# Estimates from a network trained on simulations for known or invented materials (not first-principles results)

Q: What does ML-r2SCAN with hybrid band edges give for SiSnO₄/gallium nitride (remark: a learned potential made the glass; this method failed a lab check)?
A: The conduction-band offset ΔEc (SiSnO₄ relative to GaN) is 0.31 eV.

Task: estimate the ML-r2SCAN with hybrid band edges result for Zn₀.₉Si₀.₁O₁.₁/1L-MoS₂ (remark: a learned potential made the glass; this method failed a lab check).
Answer: conduction-band offset ΔEc (Zn₀.₉Si₀.₁O₁.₁ relative to MoS₂) 0.81 eV

Q: What does ML-r2SCAN with hybrid band edges give for Al₀.₉P₀.₁O₁.₆/1L-MoSe₂ (remark: a learned potential made the glass; this method failed a lab check)?
A: The conduction-band offset ΔEc (Al₀.₉P₀.₁O₁.₆ relative to MoSe₂) is 1.83 eV.

Q: What does ML-r2SCAN with hybrid band edges give for amorphous Al2Zn2O5 on Ga2AsSb (remark: a learned potential made the glass; this method failed a lab check)?
A: The conduction-band offset ΔEc (Al₂Zn₂O₅ relative to Ga₂AsSb) is 1.21 eV.

Q: What does ML-r2SCAN with hybrid band edges give for Ga₀.₆Si₀.₄O₁.₇/1L-WS₂ (remark: a learned potential made the glass; this method failed a lab check)?
A: The conduction-band offset ΔEc (Ga₀.₆Si₀.₄O₁.₇ relative to WS₂) is 0.54 eV.

Q: What does ML-r2SCAN with hybrid band edges give for Ta₀.₆Ge₀.₄O₁.₆₇N₀.₄₂/Ga₂AsP (remark: a learned potential made the glass; this method failed a lab check)?
A: The conduction-band offset ΔEc (Ta₀.₆Ge₀.₄O₁.₆₇N₀.₄₂ relative to Ga₂AsP) is 0.67 eV.

Q: What does ML-r2SCAN with hybrid band edges give for amorphous Si0.8Sr0.2O1.1N0.47 on GaN (remark: a learned potential made the glass; this method failed a lab check)?
A: The conduction-band offset ΔEc (Si₀.₈Sr₀.₂O₁.₁N₀.₄₇ relative to GaN) is 2.87 eV.

Task: estimate the ML-r2SCAN with hybrid band edges result for amorphous Sn0.6P0.4O1.8 on GaN (remark: a learned potential made the glass; this method failed a lab check).
Answer: conduction-band offset ΔEc (Sn₀.₆P₀.₄O₁.₈ relative to GaN) 0.78 eV

Task: estimate the ML-r2SCAN with hybrid band edges result for Be₀.₆Hf₀.₄O₁.₄/1L-WS₂ (remark: a learned potential made the glass; this method failed a lab check).
Answer: conduction-band offset ΔEc (Be₀.₆Hf₀.₄O₁.₄ relative to WS₂) 2.54 eV

Q: What does ML-r2SCAN with hybrid band edges give for B₀.₈Sr₀.₂O₁.₄/gallium nitride (remark: a learned potential made the glass; this method failed a lab check)?
A: The conduction-band offset ΔEc (B₀.₈Sr₀.₂O₁.₄ relative to GaN) is 3.55 eV.

Q: What does ML-r2SCAN with hybrid band edges give for SiO₁.₇₁N₀.₁₉/1L-MoS₂ (remark: a learned potential made the glass; this method failed a lab check)?
A: The conduction-band offset ΔEc (Si₁O₁.₇₁N₀.₁₉ relative to MoS₂) is 3.05 eV.

Q: What does ML-r2SCAN with hybrid band edges give for SiₓTi₁₋ₓO₂ (x = 0.6)/silicon (remark: a learned potential made the glass; this method failed a lab check)?
A: The conduction-band offset ΔEc (Si₀.₆Ti₀.₄O₂ relative to Si) is 1.09 eV.